# Properties predicted by machine learning for real and hypothetical materials (not first-principles results)

[ML-r²SCAN] Sr2IrRh3 in Fmmm: rms Fermi velocity = 3.6 ×10⁵ m/s
[ML-r²SCAN] monoclinic La2FeZrS6 in #14: estimated gap slope with log volume = 1.1 eV
[ML-r2SCAN+U] orthorhombic SrLa5OsO11 in #62: lead of parallel spins over the best other order = -4 meV per magnetic atom
[ML-r2SCAN+U] Ba4Y2Cu7O14 in Cmmm: unscreened plasma energy of free electrons = 2.2 eV